Machine-learning estimates for possibly hypothetical materials:

Ti3Be3V2Ge2Pd12 (Immm) | ML-r²SCAN | degree of transport spin polarisation -5 %
RhZn6Cu2 (Fmmm) | ML-r²SCAN | degree of transport spin polarisation 24 %
Ba2PdV (Cmmm) | ML-r2SCAN+rVV10 | degree of transport spin polarisation -5 %
Hg12CuGa3 (P4/mmm) | ML-r²SCAN | degree of transport spin polarisation 13 %
Ni3Pt2S2 (Pm) | ML-r²SCAN | degree of transport spin polarisation 14 %
La15Mn8Ga20Pd12 (C2) | ML-r²SCAN | degree of transport spin polarisation 4 %
Co2HfPb (Fm-3m) | ML-r²SCAN | degree of transport spin polarisation 98 %
FeIr6Al2 (C2/m) | ML-r²SCAN | degree of transport spin polarisation 6 %
Ga11Cu4Si6 (C2/m) | ML-r²SCAN | degree of transport spin polarisation 6 %
Sc2Zn13Co4Pd (C2/c) | ML-r²SCAN | degree of transport spin polarisation 43 %
CrIr2Pt8 (C2/m) | ML-r²SCAN | degree of transport spin polarisation 3 %
MgCu2Ag (Fm-3m) | ML-r²SCAN | degree of transport spin polarisation 22 %
VCrNiRh (Pmmm) | ML-r²SCAN | degree of transport spin polarisation -24 %
Al2V9Fe2Cu9Ir2 (Pm) | ML-r²SCAN | degree of transport spin polarisation -2 %
Pd4Pt4Cu (I4/mmm) | ML-r²SCAN | degree of transport spin polarisation 11 %
ZrNb4Ru5 (P4/mmm) | ML-r²SCAN | degree of transport spin polarisation 8 %
Ho2ZrRu2Si3 (Cmcm) | ML-r²SCAN (remark: 4f moments left out) | degree of transport spin polarisation 12 %
NiRh5Ga4 (P4/mmm) | ML-r²SCAN | degree of transport spin polarisation 35 %
W2Co3Ru (R-3m) | ML-r²SCAN | degree of transport spin polarisation 7 %
MnZr4Te8 (C2/m) | ML-r2SCAN+rVV10 | degree of transport spin polarisation -18 %
Ca2Cr3Fe8Cu3O24 (Im-3) | ML-r2SCAN+U | degree of transport spin polarisation 94 %
FeSnHfO6 (P-31c) | ML-r2SCAN+U | degree of transport spin polarisation 100 %
Cr3Mo8Se24 (Pbam) | ML-r2SCAN+U | degree of transport spin polarisation -5 %
MgFe14Zn (Cmmm) | ML-r²SCAN | degree of transport spin polarisation 73 %